According to ML-DD-RSH-CAM with spin-orbit coupling, CaSnO3 (space group I422) has a predicted band-gap energy of 5.8 eV.